{"compound": "SrCoMnN2", "space_group": "P2/c", "method": "ML-r2SCAN meta-GGA", "bulk modulus B0 [GPa]": 86}